{"formula": "Rb2LaCl5", "sg": "I4mm", "case": "at 300 K", "xc": "ML-r2SCAN+rVV10", "monoisotopic lattice thermal conductivity [W/(m·K)]": 0.59}
{"formula": "PdAlCr4S8 (palladium aluminum chromium sulfide)", "sg": "C2/c", "xc": "ML-r²SCAN", "mean κ_lat at 300 K with no phonon–isotope scattering (r2SCAN phonon BTE) [W/(m·K)]": 7.8}
{"formula": "Ge8U3Te5O32", "sg": "P-1", "xc": "ML-r²SCAN", "mean κ_lat at 300 K with no phonon–isotope scattering (r2SCAN phonon BTE) [W/(m·K)]": 3.03}
{"formula": "GeSeS", "sg": "I212121", "case": "temperature: 300", "xc": "ML-r²SCAN", "mean κ_lat at 300 K with no phonon–isotope scattering (r2SCAN phonon BTE) [W/(m·K)]": 4.8}